Predictions of a model fitted to DFT for possibly hypothetical materials (not first-principles results).

[ML-r2SCAN with HSE06's shift] non-crystalline La25.2B9.6Na8.7O56.5 (remark: a learned potential made the glass; this method failed a lab check): predicted Tauc gap = 5.15 eV
[ML-r2SCAN with HSE06's shift] non-crystalline Sn23.9Si7.2W1.6O67.2 (remark: a learned potential made the glass; this method failed a lab check): predicted Tauc gap = 3.00 eV
[ML-r2SCAN with HSE06's shift] non-crystalline antimony-selenium-sulfur (11 at.% Sb, 83 at.% Se and 6 at.% S) (remark: a learned potential made the glass; this method failed a lab check): predicted Tauc gap = 1.33 eV
[ML-r2SCAN with HSE06's shift] amorphous Te89Ti11 oxide (remark: a learned potential made the glass; this method failed a lab check): predicted Tauc gap = 3.53 eV
[ML-r2SCAN with HSE06's shift] non-crystalline Ti19.9Ta13.3O54.8N12 (remark: a learned potential made the glass; this method failed a lab check): predicted Tauc gap = 3.51 eV
[ML-r2SCAN with HSE06's shift] non-crystalline indium-zirconium-gallium-tellurium (17 at.% In, 8 at.% Zr, 6 at.% Ga and 69 at.% Te) (remark: a learned potential made the glass; this method failed a lab check): predicted Tauc gap = 0.81 eV
[ML-r2SCAN with HSE06's shift] amorphous Al41Ge35In15Sc9 oxide (remark: a learned potential made the glass; this method failed a lab check): predicted Tauc gap = 4.20 eV
[ML-r2SCAN with HSE06's shift] amorphous Zr71Ta16La13 oxide (remark: a learned potential made the glass; this method failed a lab check): predicted Tauc gap = 5.00 eV
[ML-r2SCAN with HSE06's shift] amorphous Nb49La39Ni12 oxide (remark: a learned potential made the glass; this method failed a lab check): predicted Tauc gap = 4.45 eV
[ML-r2SCAN with HSE06's shift] amorphous SiO2-TiO2-CaO-B2O3 (molar ratio 53.3:33.8:10.3:2.6) (remark: a learned potential made the glass; this method failed a lab check): predicted Tauc gap = 4.60 eV
[ML-r2SCAN with HSE06's shift] non-crystalline Al18.3Bi14.8Nb4.9O62 (remark: a learned potential made the glass; this method failed a lab check): predicted Tauc gap = 3.82 eV
[ML-r2SCAN with HSE06's shift] non-crystalline silver-selenium-sulfur (37 at.% Ag, 33 at.% Se and 30 at.% S) (remark: a learned potential made the glass; this method failed a lab check): predicted Tauc gap = 0.86 eV
[ML-r2SCAN with HSE06's shift] amorphous Si63Al22Zr15 oxide (remark: a learned potential made the glass; this method failed a lab check): predicted Tauc gap = 5.84 eV
[ML-r2SCAN with HSE06's shift] amorphous Si76Al24 oxynitride with 50% N (remark: a learned potential made the glass; this method failed a lab check): predicted Tauc gap = 5.19 eV
[ML-r2SCAN with HSE06's shift] non-crystalline Hf22.7Ta7.6Ba2.6O67.1 (remark: a learned potential made the glass; this method failed a lab check): predicted Tauc gap = 5.07 eV
[ML-r2SCAN with HSE06's shift] non-crystalline Al12.4Ge11.1Si5.9Ta5.2O65.5 (remark: a learned potential made the glass; this method failed a lab check): predicted Tauc gap = 5.16 eV
[ML-r2SCAN with HSE06's shift] amorphous Co61Au39 oxide (remark: a learned potential made the glass; this method failed a lab check): predicted Tauc gap = 3.35 eV
[ML-r2SCAN with HSE06's shift] amorphous Ta2O5-La2O3-Al2O3 (molar ratio 54:28:18) (remark: a learned potential made the glass; this method failed a lab check): predicted Tauc gap = 4.98 eV
[ML-r2SCAN with HSE06's shift] amorphous Si72Ca17Y11 oxynitride with 33% N (remark: a learned potential made the glass; this method failed a lab check): predicted Tauc gap = 5.14 eV
[ML-r2SCAN with HSE06's shift] amorphous Si58Ba36Mo6 oxide (remark: a learned potential made the glass; this method failed a lab check): predicted Tauc gap = 4.69 eV
[ML-r2SCAN with HSE06's shift] amorphous P68Fe32 oxynitride with 17% N (remark: a learned potential made the glass; this method failed a lab check): predicted Tauc gap = 4.59 eV
[ML-r2SCAN with HSE06's shift] non-crystalline Si24.5P5.9B2.3O67.3 (remark: a learned potential made the glass; this method failed a lab check): predicted Tauc gap = 7.90 eV
[ML-r2SCAN with HSE06's shift] non-crystalline germanium-tellurium-sulfur (43 at.% Ge, 9 at.% Te and 48 at.% S) (remark: a learned potential made the glass; this method failed a lab check): predicted Tauc gap = 1.18 eV
[ML-r2SCAN with HSE06's shift] amorphous Zr41Ba36Hf23 oxide (remark: a learned potential made the glass; this method failed a lab check): predicted Tauc gap = 5.27 eV
[ML-r2SCAN with HSE06's shift] amorphous Al53Ta39Si8 oxide (remark: a learned potential made the glass; this method failed a lab check): predicted Tauc gap = 4.97 eV
[ML-r2SCAN with HSE06's shift] non-crystalline Si27.3Al10.1O48.2N14.4 (remark: a learned potential made the glass; this method failed a lab check): predicted Tauc gap = 5.78 eV
[ML-r2SCAN with HSE06's shift] non-crystalline Si21.4Ga14.3O64.3 (remark: a learned potential made the glass; this method failed a lab check): predicted Tauc gap = 4.78 eV
[ML-r2SCAN with HSE06's shift] non-crystalline Si19.5Ba12Al8Sr4.9O31.2N24.5 (remark: a learned potential made the glass; this method failed a lab check): predicted Tauc gap = 3.99 eV
[ML-r2SCAN with HSE06's shift] non-crystalline Ta21.2Si8.6O70.2 (remark: a learned potential made the glass; this method failed a lab check): predicted Tauc gap = 4.88 eV
[ML-r2SCAN with HSE06's shift] non-crystalline Si25.6Ca13.2O55.1N6.1 (remark: a learned potential made the glass; this method failed a lab check): predicted Tauc gap = 5.97 eV
[ML-r2SCAN with HSE06's shift] non-crystalline Si25.4Y6.1Sn3.4Mg3O47.2N14.9 (remark: a learned potential made the glass; this method failed a lab check): predicted Tauc gap = 4.48 eV
[ML-r2SCAN with HSE06's shift] amorphous P85Mo15 oxynitride with 15% N (remark: a learned potential made the glass; this method failed a lab check): predicted Tauc gap = 4.24 eV